Surrogate-model predictions

CoB (210) [Pnma]/HfSiS (001) [P4/nmm]; ML-predicted r2SCAN+rVV10; work of separation: 1 J/m2
BaAg$_{2}$ (011) [Imma]/Nb$_{2}$C (201) [Pnma]; ML-predicted r2SCAN+rVV10; work of separation: 1.9 J/m2
Fd-3m HfW2(111) on P63mc GaN(10-10); ML-predicted r2SCAN+rVV10 (remark: this method failed a lab check: work of separation); work of separation: 3.6 J/m2
TiN(001) on YVO4(100) (zircon structure); ML-predicted r2SCAN+rVV10 (remark: this method failed a lab check: a work of adhesion's change between two substrates); work of separation: 1.2 J/m2
Ga (001) [Cmce]/Nb$_{3}$Te (100) [Pm$\bar{3}$n]; ML-predicted r2SCAN+rVV10; work of separation: 3 J/m2
TaC (100) [Fm$\bar{3}$m]/Dy (10$\bar{1}$0) [P6$_{3}$/mmc]; ML-predicted r2SCAN+rVV10; work of separation: 2.6 J/m2
Ni$_{3}$Si (111) [Pm$\bar{3}$m]/SiSe$_{2}$ (010) [Ibam]; ML-predicted r2SCAN+rVV10 (remark: this method failed a lab check: work of separation); work of separation: 0.8 J/m2
Zr$_{2}$N$_{2}$S (0001) [P6$_{3}$/mmc]/SiC (100) [F$\bar{4}$3m]; ML-predicted r2SCAN+rVV10; work of separation: 3.1 J/m2
Pnma PtGe(101) on Fm-3m Pd(100); ML-predicted r2SCAN+rVV10; work of separation: 3.5 J/m2
FePt (101) [P4/mmm]/Pd$_{4}$Se (110) [P$\bar{4}$2$_{1}$c]; ML-predicted r2SCAN+rVV10; work of separation: 3 J/m2
Pnnm PtGe2(101) on Fm-3m Ca(100); ML-predicted r2SCAN+rVV10; work of separation: 2.2 J/m2
Ta (110) [Im$\bar{3}$m]/Mg$_{2}$GeO$_{4}$ (110) [Fd$\bar{3}$m]; ML-predicted r2SCAN+rVV10 (remark: this method failed a lab check: work of separation); work of separation: 2.8 J/m2
Ti$_{4}$O$_{5}$ (101) [I4/m]/TaAs (001) [I4$_{1}$md]; ML-predicted r2SCAN+rVV10; work of separation: 3.6 J/m2
Fm-3m Fe3Al(100) on Pnma SrHfO3(010); ML-predicted r2SCAN+rVV10 (remark: this method failed a lab check: work of separation); work of separation: 2 J/m2
Nd$_{2}$O$_{2}$Se (0001) [P$\bar{3}$m1]/Bi$_{2}$O$_{2}$Se (112) [I4/mmm]; ML-predicted r2SCAN+rVV10; work of separation: 0.8 J/m2
RbBr (110) [Fm$\bar{3}$m]/MnF$_{2}$ (110) [P4$_{2}$/mnm]; ML-predicted r2SCAN+rVV10; work of separation: 0.4 J/m2
NiSi$_{2}$ (111) [Fm$\bar{3}$m]/Nb$_{3}$Au (111) [Pm$\bar{3}$n]; ML-predicted r2SCAN+rVV10; work of separation: 3.9 J/m2
Al (110) [Fm$\bar{3}$m]/MoO$_{3}$ (100) [Pnma]; ML-predicted r2SCAN+rVV10 (remark: this method failed a lab check: work of separation); work of separation: 2.2 J/m2
LaPt$_{2}$ (110) [Fd$\bar{3}$m]/CsS (011) [Immm]; ML-predicted r2SCAN+rVV10 (remark: this method failed a lab check: work of separation); work of separation: 0.9 J/m2
CuAu(101) on HfSiO4(100) (zircon structure); ML-predicted r2SCAN+rVV10 (remark: this method failed a lab check: a work of adhesion's change between two substrates); work of separation: 0.7 J/m2
Mg (10$\bar{1}$0) [P6$_{3}$/mmc]/Li$_{2}$Se (111) [Fm$\bar{3}$m]; ML-predicted r2SCAN+rVV10 (remark: this method failed a lab check: work of separation); work of separation: 0.4 J/m2
Be(0001) on VN(001) (rock salt structure); ML-predicted r2SCAN+rVV10 (remark: this method has passed no lab check, and failed one on pairs that react); work of separation: 1.7 J/m2
Cd (10$\bar{1}$1) [P6$_{3}$/mmc]/Ga$_{2}$AsP (100) [P$\bar{4}$m2] [zincblende (110)]; ML-predicted r2SCAN+rVV10 (remark: this method failed a lab check: work of separation); work of separation: 1 J/m2
I41md NbP(001) on P42/mnm MgF2(100); ML-predicted r2SCAN+rVV10 (remark: this method failed a lab check: work of separation); work of separation: 0.9 J/m2